Within an ML model of a learned potential, non-crystalline Ge31Se36S33 is found to have a ρ of 3.20 g/cm3.
non-crystalline 71.3SiO2·14.9Al2O3·13.8MgO was studied in an ML model of a learned potential, where its ρ equals 2.39 g/cm3.